Output of a DFT surrogate for known or invented materials (not first-principles results)

compound  space group  case  method  remark  result
Ga<sub>2</sub>GeTe  I-42d  calcium on the germanium site (Ca<sub>Ge</sub>)  ML-r2SCAN+rVV10 with HSE06 band edges  further charges may be stable  (0/1-) acceptor level above the valence band 0.33 eV
interface of PbZrO<sub>3</sub> with AgNbO<sub>3</sub> grown on PbHf<sub>0.25</sub>Sn<sub>0.75</sub>O<sub>3</sub>(001)  -  -  an ML model of a dielectric-dependent hybrid + SOC  this method failed a lab check  conduction band step from the first layer to the second layer -1.34 eV
Mo<sub>3</sub>Sr gate on a-SiO<sub>2</sub>  -  -  ML-r2SCAN  a learned potential made the glass  ideal work of separation with unrelaxed surfaces 2.23 J/m2
zinc orthosilicate phase IV  -  osmium interstitial (Os<sub>i</sub>)  an ML model of the study of a defect (r2SCAN, against HSE06's band edges)  further charges may be stable  defect formation energy (DFE) with E<sub>F</sub> at the center of the band gap, under defect-favoring growth conditions 4.09 eV